Machine-learning estimates, not calculations

Calculations on LaMg (110) (Pm-3m) on top of Ru5Si3 (110) (Pbam) with ML-r²SCAN+rVV10 yield a work per unit area to separate the interface into two free surfaces of 3.45 J/m^2.
Calculations on Mo3Si (100) (Pm-3n) on top of TaNi2 (001) (I4/mmm) with ML-r²SCAN+rVV10 yield a work per unit area to separate the interface into two free surfaces of 4.92 J/m^2.
Calculations on V3B2 (110) (P4/mbm) on top of RbSmS2 (10-14) (R-3m) with ML-r²SCAN+rVV10 (remark: this method failed a lab check: work of separation) yield a work per unit area to separate the interface into two free surfaces of 2.13 J/m^2.
Calculations on Al (111) (Fm-3m) on top of HfMo2 (110) (Fd-3m) with ML-r²SCAN+rVV10 yield a work per unit area to separate the interface into two free surfaces of 4.19 J/m^2.
Calculations on Rh (001) on top of B-terminated VB2 (0001) with ML-r²SCAN+rVV10 (remark: this method has passed no lab check, and failed one on pairs that react) yield a reversible work per unit area to separate the interface into two free surfaces of 5.28 J/m^2.
With ML-r²SCAN+rVV10, we obtain for Pm-3m TmIn3(110) on Fm-3m Rh(110) a work per unit area to separate the interface into two free surfaces of 3.83 J/m^2.
With ML-r²SCAN+rVV10, we obtain for SrSnO3 (010) (Pnma) on top of Au2O3 (110) (Fdd2) a work per unit area to separate the interface into two free surfaces of 2.52 J/m^2.
Calculations on Cu (111) (Fm-3m) on top of Ni3C (10-14) (R-3c) with ML-r²SCAN+rVV10 yield a work per unit area to separate the interface into two free surfaces of 3.54 J/m^2.
With ML-r²SCAN+rVV10, we obtain for GeAsSe (001) (Pnna) on top of ZnO2H2 (101) (P2_12_12_1) a work per unit area to separate the interface into two free surfaces of 0.26 J/m^2.
With ML-r²SCAN+rVV10, we obtain for SnO (001) (P4/nmm) on top of KSmS2 (10-14) (R-3m) a work per unit area to separate the interface into two free surfaces of 0.28 J/m^2.
With ML-r²SCAN+rVV10, we obtain for Pm-3m PrCd(111) on P-3m1 MgCl2(0001) (remark: this method failed a lab check: work of separation) a work per unit area to separate the interface into two free surfaces of 0.29 J/m^2.
Calculations on Fm-3m NdSb(100) on Fm-3m PaN(100) with ML-r²SCAN+rVV10 yield a work per unit area to separate the interface into two free surfaces of 1.26 J/m^2.